Machine-learning estimates, not calculations

Crystal	Functional	Remark	Result
P63/mmc Ti3AlC2(0001) on Fm-3m NdSe(100)	estimated r2SCAN+rVV10	-	interface separation energy 2.09 J m⁻²
quartz-structured GeO2(0001) with a CuZn(110) overlayer	estimated r2SCAN+rVV10	this method failed a lab check: a work of adhesion's change between two substrates	work of interfacial separation per unit area 0.4 J m⁻²
hexagonal NbAu2(10-10) on a cubic Pd3Sn(110) substrate	estimated r2SCAN+rVV10	-	interface separation energy 4.01 J m⁻²
tetragonal TiGa3(001) on a rhombohedral Ni3Se2(10-11) substrate	estimated r2SCAN+rVV10	-	interface separation energy 1.97 J m⁻²
Pm-3m VTc(100) on Fm-3m ScS(100)	estimated r2SCAN+rVV10	-	interface separation energy 2.55 J m⁻²
hexagonal Ti3SiC2(0001) on an orthorhombic Nb5B6(010) substrate	estimated r2SCAN+rVV10	-	interface separation energy 4.78 J m⁻²
MoB(112) with a Pd(001) overlayer	estimated r2SCAN+rVV10	this method has passed no lab check, and failed one on pairs that react	work of interfacial separation per unit area 4.12 J m⁻²
TiAl(101) on LiYF4(101) (scheelite structure)	estimated r2SCAN+rVV10	this method failed a lab check: a work of adhesion's change between two substrates	work of interfacial separation per unit area 0.7 J m⁻²
Ce(001) on Ti-ended Ti2AlC(0001) (211 MAX structure)	estimated r2SCAN+rVV10	this method has passed no lab check, and failed one on pairs that react	work of interfacial separation per unit area 2.94 J m⁻²
cubic LiI(110) on a tetragonal MnF2(100) substrate	estimated r2SCAN+rVV10	-	interface separation energy 0.48 J m⁻²
Ag(001) on KBr(001) (rock salt structure)	estimated r2SCAN+rVV10	this method failed a lab check: a work of adhesion's change between two substrates	work of interfacial separation per unit area 0.38 J m⁻²
cubic HoTl(110) on a tetragonal Hf5Te4(110) substrate	estimated r2SCAN+rVV10	-	interface separation energy 1.4 J m⁻²
orthorhombic PtGe2(010) on a cubic KMnF3(111) substrate	estimated r2SCAN+rVV10	this method failed a lab check: work of separation	interface separation energy 0.85 J m⁻²
tetragonal IrO2(110) on a cubic ErAs(100) substrate	estimated r2SCAN+rVV10	-	interface separation energy 2.3 J m⁻²
tetragonal AgYTe2(001) on a tetragonal BaS3(001) substrate	estimated r2SCAN+rVV10	-	interface separation energy 0.87 J m⁻²
Pm-3m LiTl(111) on F-43m InP(100)	estimated r2SCAN+rVV10	this method failed a lab check: work of separation	interface separation energy 1.46 J m⁻²